The neutral aluminum vacancy (VAl) in triclinic ZrRhAlO$_5$ in P$\bar{1}$, no. 2 (Al-rich) was studied in ML-r2SCAN, where its E$_{form}$ equals 8.72 eV.